We used a machine-learned model to estimate what the named method would give for every value below; these are not calculations or measurements. Some random noise has been added.

The short answer is that the ML-r2SCAN+rVV10 relaxed work of separation (cost per unit area of detaching the film, with the impurity on the more favourable face) for the Ta(110)/CaF2(111) interface after the addition of Cl at a coverage of 0.62 ML (remark: this method failed a lab check: a work of adhesion's change between two substrates) is 0.6 J/m2.
Within the ML-DFT (r2SCAN) approximation, the relaxed interfacial work of separation for the Ag(111)/Ta-terminated tungsten carbide-structured TaN(10-11) boundary decorated with 14.2 Zr atoms per square nanometre (remark: not checked against measurements) takes the value 2.06 J/m2.
For the interface between In(101) and Mo2N(100) containing 0.43 ML of C (remark: not checked against measurements), the relaxed separation work (lower of the values for leaving the impurity on the film or on the substrate) expected from ML-DFT (r2SCAN) is 0.3 J/m2.
If ML-r2SCAN+rVV10 is used for AlF3(01-12) covered first with Ti at 0.10 monolayer coverage and then with TiN(001) (remark: this method failed a lab check: a work of adhesion's change between two substrates), the resulting relaxed adhesion energy (work per area to split the interface, minimized over which surface keeps the impurity) is 0.8 J/m2.
Applied to Pb(111)/B-terminated ZrB2(0001) with a sheet density of 1.0e15 S atoms per cm² between film and substrate (remark: not checked against measurements), ML-DFT (r2SCAN) gives the relaxed separation energy per unit area as about 0.5 J/m2.
We report the ML-r2SCAN+rVV10 work of separation after relaxation for the TiN(001)-on-CaF2(110) interface carrying 6.0 atoms of N per square nanometre (remark: this method failed a lab check: a work of adhesion's change between two substrates) as 0.8 J/m2.
System: the TiAl(101)-on-Ti-terminated Ti5Si3(10-11) interface carrying Si at 11.5 atoms per nm² (remark: this method has passed no lab check, and failed one on pairs that react); functional: ML-r2SCAN+rVV10; relaxed interfacial work of separation: 3.64 J/m2.
